Surrogate-model predictions

| crystal | symmetry | system | method | remark | transition level above valence band (+1/0) [eV] |
|---|---|---|---|---|---|
| 4H-silicon carbide | P63mc | platinum substitutional on carbon neighboring an oxygen substitutional on carbon | estimated hybrid DFT (HSE06) | shallow levels aren't counted | 1.79 |